ML estimates for known or invented materials (not first-principles results):

Crystal	Symmetry	Functional	Pugh's ratio B/G
Mn6Ga4CuSi4Pt7	P-31m, No. 162	ML-r²SCAN	3.28
Ce2Rh5N3	P4/mbm, No. 127	ML-r²SCAN	2.80
Y4MgGa3O2	Pm, No. 6	ML-r²SCAN	1.64
La8AgAs3Te4	R-3m, No. 166	ML-r²SCAN+rVV10	2.01
Mg6Ti15Al8Ga4	Pbam	ML-r²SCAN	1.51
LaIrIn4	Pmma, No. 51	ML-r²SCAN	2.04
Mg8Ba	I4/mmm, No. 139	ML-r²SCAN	1.85
Y2Ni3C6	Cmmm, No. 65	ML-r²SCAN	1.96
CoIn2Bi4	C2/m, No. 12	ML-r²SCAN	2.98
Fr2WBr6	C2/m, No. 12	ML-r²SCAN+U+rVV10	2.24
Sm3Hf6Tl3Si7	P-6, No. 174	ML-r²SCAN+rVV10	1.68
PSbO4	I41md, No. 109	ML-r²SCAN	2.09